{"formula": "BiSb3Se6", "sg": "P21/m", "case": "(10-2) surface", "xc": "ML-RPBE", "adsorption energy of COOH by RPBE [eV]": 0.59}
{"formula": "(0001) trigonal ScTe2 surface", "sg": "P-3m1", "xc": "ML-vdW-DF-cx", "work function [eV]": 5.95}
{"formula": "GaSb/InAlSb (6.25% In) heterostructure (substrate: CdSe(001))", "xc": "ML-HSE06 + SOC", "remark": "this method failed a lab check", "hole barrier from the first layer into the second [eV]": 0.39}
{"formula": "orthorhombic YRaF5", "sg": "Cmcm", "xc": "ML-HSE", "predicted band gap [eV]": 9.07}
{"formula": "amorphous Fe45B44Si11", "xc": "ML-r²SCAN", "remark": "a learned potential made the glass", "formation energy [eV/atom]": -0.01}
{"formula": "cubic TaScSrBaO6", "sg": "F-43m", "xc": "ML-HSE", "predicted band gap [eV]": 4.65}
{"formula": "Ba5Ca5Np2N10", "sg": "P21/m", "case": "(001) surface, from the bulk band edges", "xc": "ML-r²SCAN", "ionization energy [eV]": 1.77}
{"formula": "tetragonal PtBeAg2O4", "sg": "I-4", "xc": "ML-r2SCAN, quasi-harmonic to first order", "mean linear thermal expansion at 300 K by r2SCAN [10⁻⁶/K]": 6.5}